Properties predicted by machine learning for materials that may not exist (not simulated directly).

Calculations on a dilute solid solution of zinc in Ag (P63/mmc, hexagonal) with ML-r2SCAN yield a heat of solution from its element of -0.1 eV.
Calculations on the c-BN(110)–MoRh3 interface with ML-r2SCAN with HSE06 band edges (remark: this method failed a lab check) yield an electron barrier of 3.1 eV.
Calculations on amorphous Zn72W21Ge4Ga3 oxide with ML-r2SCAN+rVV10 (remark: a learned potential made the glass) yield a Young's modulus of 70 GPa.
Calculations on the (131) surface of CoInZrS3 (Cmcm) with ML-r2SCAN+rVV10 yield a surface energy of 0.6 J/m2.